Surrogate-model predictions

When Cu3Au(111) on NaF(110) (rock salt structure) is calculated with estimated r²SCAN+rVV10 (remark: this method failed a lab check: a work of adhesion's change between two substrates), the W_sep is 0.6 J/m^2.
We ran estimated r²SCAN+rVV10 on I4/mcm Ta2Ni(211) on Fm-3m NiSi2(111) and found that its W_sep is 4.1 J/m^2.
We ran estimated r²SCAN+rVV10 on P4132 Nb3Al2C(100) on Cmc21 Si2N2O(110) (remark: this method failed a lab check: work of separation) and found that its W_sep is 2.7 J/m^2.
When Cr2AlC(0001) with a Pr(0001) overlayer is calculated with estimated r²SCAN+rVV10, the W_sep is 3.3 J/m^2.
We ran estimated r²SCAN+rVV10 on Nd2O3(0001) with a NdSF(001) overlayer and found that its W_sep is 1 J/m^2.
We ran estimated r²SCAN+rVV10 on LaInO3(001) with an AgBr(100) overlayer and found that its W_sep is 0.8 J/m^2.
We ran estimated r²SCAN+rVV10 on LaOCl(001) with a TiSi2(111) (Fddd) overlayer (remark: this method failed a lab check: work of separation) and found that its W_sep is 0.3 J/m^2.
We ran estimated r²SCAN+rVV10 on a Pb(111)/VSi-terminated V3Si(001) stack (remark: this method has passed no lab check, and failed one on pairs that react) and found that its W_sep is 2.1 J/m^2.
We ran estimated r²SCAN+rVV10 on LaCu2(10-11) with a NbB2(11-20) overlayer and found that its W_sep is 3.2 J/m^2.
When NaCl(100) with a Ni3N(0001) overlayer is calculated with estimated r²SCAN+rVV10 (remark: this method failed a lab check: work of separation), the W_sep is 0.6 J/m^2.
When P-6m2 InSe(0001) on I41/amd YVO4(100) is calculated with estimated r²SCAN+rVV10, the W_sep is 0.3 J/m^2.
When LaFeO3(110) with a CuAu3(110) overlayer is calculated with estimated r²SCAN+rVV10 (remark: this method failed a lab check: work of separation), the W_sep is 1.3 J/m^2.
When Ti5Si3(0001) with a Sb(0001) overlayer is calculated with estimated r²SCAN+rVV10, the W_sep is 2.2 J/m^2.
When Fm-3m ZrB12(110) on P4132 Ta3Al2C(110) is calculated with estimated r²SCAN+rVV10, the W_sep is 4.4 J/m^2.
We ran estimated r²SCAN+rVV10 on Pnma Ca2Si(011) on I4/mcm Ba3SiO5(112) and found that its W_sep is 1.6 J/m^2.
When Ti2O(01-11) with an YPd3(100) overlayer is calculated with estimated r²SCAN+rVV10, the W_sep is 3.6 J/m^2.
When MnAl(001) with an AuZn(110) overlayer is calculated with estimated r²SCAN+rVV10, the W_sep is 2.9 J/m^2.
When a Ca(111)/B-terminated TaB2(0001) stack is calculated with estimated r²SCAN+rVV10 (remark: this method has passed no lab check, and failed one on pairs that react), the W_sep is 3 J/m^2.
We ran estimated r²SCAN+rVV10 on a V(110)/MoB2(01−12) stack (remark: this method has passed no lab check, and failed one on pairs that react) and found that its W_sep is 5.4 J/m^2.
We ran estimated r²SCAN+rVV10 on Fm-3m Th(100) on Cmcm NbB(001) and found that its W_sep is 3.2 J/m^2.
When BeTe(110) with a Sr3SiO(100) overlayer is calculated with estimated r²SCAN+rVV10, the W_sep is 0.6 J/m^2.
We ran estimated r²SCAN+rVV10 on Li2CeP2(10-11) with a NbIr(101) overlayer (remark: this method failed a lab check: work of separation) and found that its W_sep is 2.4 J/m^2.
We ran estimated r²SCAN+rVV10 on K(100) with a Ru2Si(010) overlayer and found that its W_sep is 1.3 J/m^2.
We ran estimated r²SCAN+rVV10 on Xe(100) with a Pt(111) overlayer (remark: this method failed a lab check: work of separation) and found that its W_sep is 0.3 J/m^2.
We ran estimated r²SCAN+rVV10 on NbO(110) with an AuSn4(001) overlayer and found that its W_sep is 1.6 J/m^2.
We ran estimated r²SCAN+rVV10 on CaSO4(001) with a RbNdO2(0001) overlayer and found that its W_sep is 0.4 J/m^2.
We ran estimated r²SCAN+rVV10 on Immm CsS(101) on P21/m HfS3(001) and found that its W_sep is 0.3 J/m^2.
When cubic GeTe(100) with an In(101) overlayer is calculated with estimated r²SCAN+rVV10 (remark: this method failed a lab check: work of separation), the W_sep is 0.7 J/m^2.
We ran estimated r²SCAN+rVV10 on Pnnm RuSb2(101) on Fd-3m Ge(111) and found that its W_sep is 2 J/m^2.
When Sn(100) with a Ti5Al2C3(0001) overlayer is calculated with estimated r²SCAN+rVV10, the W_sep is 3.2 J/m^2.
When Ti2N(110) with a TiB2(10-11) overlayer is calculated with estimated r²SCAN+rVV10, the W_sep is 3.8 J/m^2.
We ran estimated r²SCAN+rVV10 on BaSiN2(010) with a rhombohedral LaAlO3(11-20) overlayer and found that its W_sep is 0.7 J/m^2.